Q: What does ML-r2SCAN with HSE06 band edges give for YAu on 6H-SiC(0001) (remark: this method failed a lab check)?
A: The barrier height ΦBn is 1.15 eV.

Q: What does ML-r2SCAN with HSE06 band edges give for the ErAs/GaN(0001) interface (remark: this method failed a lab check; 4f levels left out)?
A: The barrier height ΦBn is 0.81 eV.